Estimated by a model fitted to DFT

## film of Au(100) [Fm-3m] on K2SO4(001) [Pnma]
ML-r2SCAN+rVV10 results
remark: this method failed a lab check: work of separation
W_sep: 0.33 J/m^2

## film of SnS2(0001) [P-3m1] on InSb(110) [F-43m]
ML-r2SCAN+rVV10 results
W_sep: 0.21 J/m^2